Estimates, from a fitted model

Columns: ML-estimated bandgap [eV]; ML-estimated temperature of fusion [K]; ML-estimated static dielectric constant
magnesium tin sulfide Mg0.9Sn0.1S (Fm-3m) = 3.82, 1734, 22
lanthanum yttrium erbium oxide LaY0.94Er0.06O3 = 5.64, 2468, 25
Rb2TeSi4O12 = 5.32, 1414, 6.3
SrSc2(SeS3)4 = 1.81, 783, 9
Rb2SnPdF10 = 2.83, 722, 5.3
Sb3VBr6O25 = 3.03, 578, 10
P-3m1 Sr3Ta2ZnO9 = 4.45, 2073, 33
Zr0.25Ti0.75S3 = 1.17, 1299, 14
sodium thallium indium sulfide Na0.68Tl0.32In5S8 (Fd-3m) = 2.17, 1234, 17
ZrCdO3 = 4.31, 2092, 20
silver gallium sulfide AgGa5S8 = 2.89, 1325, 9
Tl4CdBr0.18I5.82 = 2.80, 646, 18
thallium niobium copper selenide Tl2NbCuSe4 = 1.64, 983, 16
SiEu2Se4 = 1.93, 1416, 11
ZnPO = 1.97, 1299, 12
potassium platinum selenide K2PtSe2 = 1.56, 1075, 9